## CaCo2GeP [I4mm]
ML-DFT (r2SCAN) results
absorption of a small sphere in water (700 to 1350 nm): 7.48 μm²/μm³